Surrogate-model predictions for materials that may not exist

tetragonal Cu2ZnGeSe4(001) grown on anti-bixbyite Mg3P2(110) | ML-r²SCAN+rVV10 | interfacial dipole 0.31 eV
Pd3Ni3Sc2 (P6_3/mcm) | ML-DFT-r2SCAN | cohesion energy calculated with SO coupling 4.85 eV atom⁻¹
Rh2BeAl (P4/mmm) | ML-DFT-r2SCAN | percentage of solar radiation absorbed by an opaque slab 41.8 %
Ca4Pt2InAl (P-6m2) | ML-DFT-r2SCAN | interband part of Im ε(ω) at a photon energy of 5 eV 4.03